Formula & Symmetry & Case & Method & Remark & Result \\
\hline
AuGaPt$_{2}$ & P4/mmm & (103) surface & ML-RPBE & - & RPBE-calculated adsorption energy E$_{ads}$ for CO -1.2 eV \\
Sr2NF & Fd-3m & interstitial F & ML-hybrid DFT (HSE06) & further charges may be stable & (0/-1) CTL above the VBM 0.6 eV \\
Ca2CrF6 & P21/c & - & ML-r²SCAN+U and HSE06 & - & static relative permittivity 7 \\
chromium vanadate (CrVO$_{4}$) & C2/c & - & ML-r²SCAN+U & without LO-TO splitting & top zone-centre optical mode 921 cm⁻¹ \\
Al14Fe2Sb7As3P8 & P-4m2 & - & ML-r²SCAN+rVV10 & - & electron effective mass 1.2 m₀ \\
C$_{2}$Cr$_{4}$GaS & P-6m2 & (20-21) surface & ML-r²SCAN+rVV10 & - & workfunction 4.4 eV \\
CuSnON5 & P21/c & - & ML-DFT (r2SCAN) & - & effective mass (holes) 3 m₀ \\
PdAs2 on 4H-SiC(0001) & - & - & ML-DFT (r2SCAN) & - & interface energy E$_{int}$ 1.7 J m-2 \\